Machine-learning estimates (not calculations):

ML-r2SCAN gives SrCu2B4 [I4/mmm, #139] a ρ_calc of 5.34 g/cm3.
ML-r2SCAN gives ZnHf3O6 [Cmmm, #65] a n_max − n_min of 0.356.
ML-r2SCAN gives Y2O2(SeO4) [C2/c, #15] a vibrational contribution to the free energy at 200 K of 59.9 meV atom⁻¹.
ML-r2SCAN+rVV10 gives K4Na2AlInAs4 [P-1, #2] a bandgap pressure coefficient αP of 128 meV/GPa.